{"formula": "Co12FePt3", "sg": "#47", "xc": "ML-r²SCAN", "formation energy per atom [eV/atom]": -0.1}
{"formula": "Na2VHO2", "sg": "#12", "xc": "ML-r2SCAN+U", "formation energy per atom [eV/atom]": -1.7}
{"formula": "Fe53Ni", "sg": "#155", "xc": "ML-r²SCAN", "formation energy per atom [eV/atom]": 0.1}
{"formula": "K2AgSb", "sg": "Cmcm", "xc": "ML-r²SCAN", "formation energy per atom [eV/atom]": -0.5}
{"formula": "Ca7TiAl4Pt7Rh", "sg": "P-3m1", "xc": "ML-r²SCAN", "formation energy per atom [eV/atom]": -1.0}
{"formula": "Zn2In2Se2S3", "sg": "P1", "xc": "ML-r²SCAN", "formation energy per atom [eV/atom]": -0.8}
{"formula": "Mg3AlN", "sg": "#221", "xc": "ML-r²SCAN", "formation energy per atom [eV/atom]": -0.4}
{"formula": "Sr2Cd3Ni8O12", "sg": "#5", "xc": "ML-r2SCAN+U", "formation energy per atom [eV/atom]": -1.4}
{"formula": "NbNiCuIn", "sg": "#216", "xc": "ML-r²SCAN", "formation energy per atom [eV/atom]": -0.1}
{"formula": "Ca2CuZn", "sg": "#38", "xc": "ML-HSE", "formation energy per atom [eV/atom]": -0.2}
{"formula": "Zn8CO3N3", "sg": "#166", "xc": "ML-r²SCAN", "formation energy per atom [eV/atom]": -0.5}
{"formula": "CuSbSe", "sg": "#8", "xc": "ML-r²SCAN", "formation energy per atom [eV/atom]": -0.1}
{"formula": "Ti2SiB3P3N12", "sg": "#14", "xc": "ML-r²SCAN", "formation energy per atom [eV/atom]": -1.1}
{"formula": "Zr3N3BrF2", "sg": "#166", "xc": "ML-r2SCAN+rVV10", "formation energy per atom [eV/atom]": -2.6}
{"formula": "(C6H10N2)Br2", "sg": "#2", "xc": "ML-r2SCAN+rVV10", "formation energy per atom [eV/atom]": -0.2}
{"formula": "Sr5Pd4In4", "sg": "#87", "xc": "ML-r²SCAN", "formation energy per atom [eV/atom]": -0.6}